* Ba3In2Al2Ge4 (P-3m1): ML-r2SCAN maximum ρλ over the transport axes 105 ×10⁻¹⁶ Ω m²
* Ti3GaH (C2/m): ML-r2SCAN maximum ρλ over the transport axes 39.1 ×10⁻¹⁶ Ω m²